Machine-learning estimates, not calculations

Within ML-estimated r2SCAN+rVV10, F-43m TiNiSn (110) covered by I-42d CuInSe2 (101) is found to have a work of separation W_sep of 1.9 J m-2. P-3m1 SrZn2As2 (10-11) covered by I41/amd Mo2N (100) was studied in ML-estimated r2SCAN+rVV10 (remark: this method failed a lab check: work of separation), where its work of separation W_sep equals 1.47 J m-2. Within ML-estimated r2SCAN+rVV10, I4/mmm Ca4P2O (001) covered by R32 Ni3Se2 (01-12) (remark: this method failed a lab check: work of separation) is found to have a work of separation W_sep of 0.71 J m-2. Pm-3m LaPd3 (100) covered by Fm-3m Ag (100) was studied in ML-estimated r2SCAN+rVV10, where its work of separation W_sep equals 3.19 J m-2. Within ML-estimated r2SCAN+rVV10, F-43m ZnTe (110) covered by I4/mmm Dy2O2Te (103) is found to have a work of separation W_sep of 0.5 J m-2. Fm-3m NdS (100) covered by Pm-3m AuZn (100) was studied in ML-estimated r2SCAN+rVV10, where its work of separation W_sep equals 1.61 J m-2. P-62m Pd2Si(0001) on R3m Sb2TeSe2(0001) was studied in ML-estimated r2SCAN+rVV10 (remark: this method failed a lab check: work of separation), where its work of separation W_sep equals 0.91 J m-2. Pm-3m HoTl (111) covered by Pm-3m NbRh3 (111) was studied in ML-estimated r2SCAN+rVV10, where its work of separation W_sep equals 3.44 J m-2.